Estimated by a model fitted to DFT

Ru (0001) deposited on graphite-type C (0001) / ML-r2SCAN+rVV10 (remark: this method failed its lab check) / interfacial work of separation: 0.78 J/m^2
R-3c AlF3(0001) on R-3c Cr2O3(0001) / ML-r2SCAN+rVV10 / interfacial work of separation: 1 J/m^2
Nb3Pt (110) on a TiB2 (10-11) substrate / ML-r2SCAN+rVV10 / interfacial work of separation: 4.62 J/m^2
TaRu (101) on an ErAs (100) substrate / ML-r2SCAN+rVV10 / interfacial work of separation: 2.5 J/m^2
Cr2O3 (10-11) on a ZnWO4 (010) substrate / ML-r2SCAN+rVV10 / interfacial work of separation: 0.8 J/m^2
WSi2 (001) on a WP2 (010) substrate / ML-r2SCAN+rVV10 / interfacial work of separation: 2.67 J/m^2
Pt (111) on a Ni3Si (111) substrate / ML-r2SCAN+rVV10 / interfacial work of separation: 4.31 J/m^2
TiAl (101) on a PbS (100) substrate / ML-r2SCAN+rVV10 (remark: this method failed a lab check: work of separation) / interfacial work of separation: 2.05 J/m^2
Tl (0001) deposited on NaCl (001) / ML-r2SCAN+rVV10 (remark: this method failed a lab check: a work of adhesion's change between two substrates) / interfacial work of separation: 0.3 J/m^2
K3OI (100) on a KBr (100) substrate / ML-r2SCAN+rVV10 / interfacial work of separation: 0.33 J/m^2
P6/mmm MgB2(10-11) on I-42m NiSi3P4(100) / ML-r2SCAN+rVV10 (remark: this method failed a lab check: work of separation) / interfacial work of separation: 1.71 J/m^2
CoPt (001) on an IrP3 (100) substrate / ML-r2SCAN+rVV10 (remark: this method failed a lab check: work of separation) / interfacial work of separation: 4.2 J/m^2